Machine-learning estimates, not calculations

Task: estimate the ML-predicted hybrid DFT (HSE06) result for N on Si's site next to Sc on Si's site in 4H-SiC [P63mc].
Answer: binding energy (positive if they attract) (N_Si(+1) + Sc_Si(0) → N_Si–Sc_Si(+1)) 0.88 eV

Task: estimate the ML-predicted hybrid DFT (HSE06) result for B on Si's site next to N on Si's site in beta-Si3N4 [P63/m].
Answer: binding energy (positive if they attract) (B_Si(-1) + N_Si(-1) → B_Si–N_Si(-2)) -0.05 eV

Q: What does ML-predicted hybrid DFT (HSE06) give for B on Be's site next to interstitial Na in wurtzite BeO [P63mc] (remark: shallow levels aren't counted)?
A: The transition level above valence band (0/-2) is 7.41 eV.

Q: What does estimated hybrid DFT (HSE06) give for Mg on Mo's site next to Re on Mo's site in 2H-MoS2 [P63/mmc]?
A: The binding energy (positive if they attract) (between neutral defects) is 1.4 eV.